| crystal | space group | method | best-axis ρλ [×10⁻¹⁶ Ω m²] |
|---|---|---|---|
| tetragonal Fe₂NiBeN | P4/mmm | ML-r²SCAN | 13.5 |
| orthorhombic Y₂Cu₅Te₄As₅ | Imm2 | ML-r2SCAN+rVV10 | 21.7 |
| orthorhombic PbPt₃ | Imm2 | ML-r²SCAN | 9.8 |
| orthorhombic SrMg₄Au₂ | Cmmm | ML-r²SCAN | 10.6 |
| Ti2Ni6P7Pd6 | R-3m | ML-r²SCAN | 16.6 |
| tetragonal LaMgGe₁₀ | P4/mmm | ML-r²SCAN | 13.4 |
| NbNiRh2 | R-3m | ML-r²SCAN | 13.2 |
| UVIr6 | P4/mmm | ML-r²SCAN | 11.4 |